ML estimates (not first-principles results):

With ML-r2SCAN+rVV10 with HSE06 band edges, we obtain for Y on Ba's site in Ba3P2Se8 (P21/c) (in the growth that favours it most) (remark: further charges may be stable) a defect formation energy of the +1 charge state for E_F at the valence band edge of 0.40 eV.
Calculations on O replacing Se in Zn2TeSe (P3m1, trigonal) (under the most favorable growth conditions for the defect) with ML-r2SCAN+rVV10 with HSE06 band edges (remark: further charges may be stable) yield a defect formation energy of the +1 charge state for E_F at the valence band edge of 1.88 eV.